| Formula | Space group | Functional | Lowest plasma frequency [eV] |
|---|---|---|---|
| tetragonal YSi<sub>4</sub> | I4/mmm | ML-DFT-r2SCAN | 4.13 |
| orthorhombic Al<sub>6</sub>IrFe<sub>5</sub> | Cmmm | ML-DFT-r2SCAN | 2.24 |
| trigonal Ga<sub>3</sub>HgLa<sub>2</sub> | P3m1 | ML-DFT-r2SCAN | 2.57 |
| hexagonal AlNb<sub>3</sub>C<sub>2</sub> | P6<sub>3</sub>/mmc | ML-DFT-r2SCAN | 1.67 |
| orthorhombic Au<sub>2</sub>CuMg<sub>8</sub> | Immm | ML-DFT-r2SCAN | 5.35 |
| tetragonal Rh<sub>5</sub>Ta<sub>4</sub>Ti | P4/mmm | ML-DFT-r2SCAN | 5.37 |
| orthorhombic YGeC | Cmcm | ML-DFT-r2SCAN | 2.61 |
| monoclinic Pt<sub>3</sub>Pd<sub>2</sub>Zn<sub>9</sub>V<sub>4</sub> | Cm | ML-DFT-r2SCAN | 1.70 |
| TaNiGa | Imma | ML-DFT-r2SCAN | 3.08 |
| orthorhombic ZrBa<sub>8</sub>As<sub>2</sub>P<sub>3</sub> | Pmm2 | ML-DFT-r2SCAN | 0.46 |
| hexagonal Sc<sub>4</sub>PSnN<sub>2</sub> | P-6m2 | ML-DFT-r2SCAN | 1.18 |
| monoclinic In<sub>2</sub>IrCa<sub>8</sub> | C2/m | ML-DFT-r2SCAN | 1.79 |